Machine-learning estimates, not calculations

We ran ML-estimated r2SCAN+rVV10 on tetragonal titanium hydride (101) on a tetragonal actinium oxychloride (001) substrate (remark: this method failed a lab check: work of separation) and found that its work of separation is 0.26 J/m².
When face-centered cubic silver(110) on a β′-TaRu(110) substrate is calculated with ML-estimated r2SCAN+rVV10, the work of separation is 2.81 J/m².
We ran ML-estimated r2SCAN+rVV10 on hexagonal nickel antimonide (0001) on a perovskite yttrium chromite (110) substrate (remark: this method failed a lab check: work of separation) and found that its work of separation is 1.87 J/m².
We ran ML-estimated r2SCAN+rVV10 on Pm-3m ScF3(110) on R-3m CuCrO2(1-102) and found that its work of separation is 0.88 J/m².
When Pnma Ru2Si(100) on Fm-3m Na2Se(111) is calculated with ML-estimated r2SCAN+rVV10 (remark: this method failed a lab check: work of separation), the work of separation is 1.13 J/m².
When Pm-3m TaIr3(100) on P-6m2 WN(10-12) is calculated with ML-estimated r2SCAN+rVV10, the work of separation is 6.07 J/m².
We ran ML-estimated r2SCAN+rVV10 on Pm-3m RuAl(110) on Fm-3m GdSb(100) and found that its work of separation is 2.43 J/m².
We ran ML-estimated r2SCAN+rVV10 on P63/mmc CuScO2(10-10) on R-3m SrCN2(01-12) and found that its work of separation is 0.66 J/m².
When a copper(111)/sodium chloride (001) (rock salt structure) stack is calculated with ML-estimated r2SCAN+rVV10 (remark: this method failed a lab check: a work of adhesion's change between two substrates), the work of separation is 0.43 J/m².
When P-3m1 Sb2Te(0001) on R-3m PtCoO2(0001) is calculated with ML-estimated r2SCAN+rVV10, the work of separation is 3.06 J/m².
We ran ML-estimated r2SCAN+rVV10 on half-Heusler TaRuSb(110) on a spinel magnesium scandium sulfide (110) substrate and found that its work of separation is 1.58 J/m².
We ran ML-estimated r2SCAN+rVV10 on tetragonal HgCdTe2(112) [zincblende (110)] on a cubic lead titanate (110) substrate and found that its work of separation is 0.39 J/m².